Estimates, from a fitted model

# ML-estimated E_g [electronvolts]; ML-estimated Debye temperature [K]; ML-estimated melting temperature [kelvin]
SmHSe0.05S0.95O5 6.2, 390, 1061
Zn1.007Te0.945Sb0.0098As0.0392 2.0, 227, 1435
Hg2Li3BrN2 2.0, 208, 954
SiAg2Te3 0.9, 152, 859
Hf4N2O5 3.7, 476, 2660
Na2Mn2S3O12 5.8, 427, 1052
Tl2ZnBr4 (space group Pnma) 3.6, 111, 574
HgSc2S4 1.7, 255, 1628
Zn2TeSeO7 4.0, 324, 1127
Pd3ZrK2Se6 1.1, 173, 1098
InGdCd2Se5 1.9, 192, 1283
rhombohedral NbTe0.9IO0.1 (space group R3m) 0.52, 169, 1306
SCl4 3.3, 151, 254
Sr0.92Ba0.08Cu2O2 3.3, 285, 1533
Er0.55Lu0.45O4V 3.6, 410, 1986
Zn0.7Be2.3Sb2 0.59, 321, 1183